Estimates, from a fitted model

# ML-estimated electronic dielectric constant; ML-estimated total thermal conductivity [W/m·K]; ML-estimated Debye temperature Θ_D [K]; ML-estimated highest zone-centre phonon frequency [cm⁻¹]
NbCsGeO₅, 3.66 1.52 360 973
RhK₃Ge₆N₆ (Pbcn, no. 60), 5.7 4.61 370 824
InLaSe₃, 8.7 0.81 220 215
VO₁.₈₈N₀.₁₂, 7.0 2.42 540 901
AgGd₆Ge₃Br₇, 8.5 0.88 200 239
KCd4Al5Se12, 5.3 1.08 200 406
Pr₂Na₃B₃O₉, 2.95 1.64 410 1276
Be₂EuRb₆Sb₄, 6.3 0.84 140 506
S₀.₇₅Se₀.₂₅, 5.5 2.02 170 447
AlTe, 7.8 7.9 200 408
Bi₂Yb₃I₁₅, 5.4 0.494 100 170
SbN (antimony nitride), 10.3 12.1 300 590
Bi₂CsF₇, 2.94 0.67 210 458
MoIn₂C₉O₁₅, 2.71 3.09 230 2017
Li2ZnGeTe4, 7.2 2.25 190 351
In₂GeS₄ (Fd-3m, no. 227), 8.4 1.04 250 339
Sc2CuAs4O14, 3.13 3.84 420 1013
CrLiSe₂, 9.2 1.75 290 311
InNa₃O₃, 2.88 3.69 370 590
ZnF1.5Br0.5, 2.62 2.94 290 469
NiBi₀.₁Sb₁.₉S₄, 10.6 1.21 220 355
Mn₄CeAs₁₂, 19.9 3.02 340 284
ZnBi2O4, 5.2 1.60 240 628
SnGe₂S₆, 5.3 2.66 220 425